Rough figures, taken from calculations and perturbed at random

Formula  System  Functional  Remark  Result
alpha-aluminum(III) oxide  carbon on the aluminum site complexed with nitrogen on the oxygen site (C_Al–N_O)  approximate DFT-HSE06  C_Al–N_O(-4) has rearranged away from the named sites; C_Al–N_O(-4) may not be converged; C_Al–N_O(-6) can rearrange into a lower defect; C_Al–N_O(-6) has rearranged away from the named sites; some electrons of C_Al–N_O(-6) may be the host's own; C_Al–N_O(-6) may not be converged; the host may rearrange around C_Al–N_O(-6); the host may rearrange around C_Al–N_O(-4)  charge-state transition level (4-/6-) referenced to the VBM 8.04 eV
monoclinic hafnium(IV) oxide  nitrogen on the oxygen site complexed with copper in an interstitial position (N_O–Cuᵢ)  approximate DFT-HSE06  the host may rearrange around N_O–Cu_i(+6); N_O–Cu_i(+6) may not be converged; N_O–Cu_i(+5) may not be converged  charge-state transition level (6+/5+) referenced to the VBM 1.13 eV